Surrogate-model predictions

With surrogate r²SCAN+rVV10, we obtain for a CuAu₃(100)/Au(100) junction a W_sep of 3.12 J/m².